cubic CaLa3Fe [Pm-3m, #221]; ML-r²SCAN; real part of the relative permittivity at 633 nm -3.6
rhombohedral Ti2AgN [R-3m, #166]; ML-r²SCAN; real part of the relative permittivity at 633 nm -2.3
tetragonal TiRhAuZn [P4mm, #99]; ML-r²SCAN; real part of the relative permittivity at 633 nm -1.1
tetragonal Mo5Ni3 [P4/mmm, #123]; ML-r²SCAN; real part of the relative permittivity at 633 nm -3.9